Q: What does ML-r²SCAN give for Nd2CS2F6 [P4mm]?
A: The ionic dielectric constant is 5.3.

Q: What does ML-r²SCAN give for Os$_4$ScInC$_2$ [No. 187]?
A: The 11 component of the elastic stiffness tensor in Voigt notation is 442 GPa.